Note: every value here is a machine-learned estimate of the named method's result; none was calculated or measured. Some random noise has been added.

For B-ended rhenium diboride-type ReB2(0001) covered first with S impurities at 1.4e15 cm⁻² and then with Cu(111) (remark: this method has passed no lab check, and failed one on pairs that react), estimated r2SCAN+rVV10 gives the relaxed work of adhesion as 1.0 J/m².
Here the relaxed work of separation (cost per unit area of detaching the film, with the impurity on the more favourable face) for TiSi-ended Ti5Si3(10-11) (Mn5Si3 structure) coated with W(110), with an amount of B equivalent to 1/4 ML at the boundary (remark: this method has passed no lab check, and failed one on pairs that react) is given by estimated r2SCAN+rVV10 as about 4.7 J/m².
In the case of corundum-type In2O3(0001) coated with Ir(111), with 1.0e15 atoms/cm² of F at the boundary (remark: not checked against measurements), the relaxed work of separation (cost per unit area of detaching the film, with the impurity on the more favourable face) from estimated r2SCAN is about 0.7 J/m².
The estimated r2SCAN result for the separation energy per unit area (after relaxation, impurity kept on the side that minimizes the energy) of the Au(111)/MnP-type PdSi(111) junction incorporating Cl at 1.06 monolayer coverage (remark: not checked against measurements) is 1.1 J/m².
Estimated r2SCAN | the Pb(001)/Sn-ended 211 MAX-type Zr2SnC(0001) stack with Mg at a dose of 9.5e14 cm^-2 between the layers (remark: not checked against measurements) | relaxed adhesion energy (work per area to split the interface, minimized over which surface keeps the impurity) | about 1.0 J/m²
Evaluating the work of separation after relaxation for FeSi-type CoSi(110) coated with Au(001), with H at a dose of 8.6e14 cm^-2 at the boundary (remark: not checked against measurements) with estimated r2SCAN gives 1.63 J/m2.
We consider an interface holding C at 0.60 monolayer coverage between Ni(111) and Hf-ended orthorhombic perovskite-type SrHfO3(010) (remark: this method failed a lab check: a work of adhesion's change between two substrates), for which the estimated r2SCAN+rVV10 relaxed separation energy per unit area is 1.0 J/m2.
Applied to a film of Sn(100) on YF3(001) (β-YF3 structure) with F impurities at 9.2e14 cm⁻² at the interface (remark: this method failed a lab check: a work of adhesion's change between two substrates), estimated r2SCAN+rVV10 gives the work of separation (relaxed separated slabs minus the joined interface, per unit area, with the impurity on its preferred side) as 1.0 J/m2.
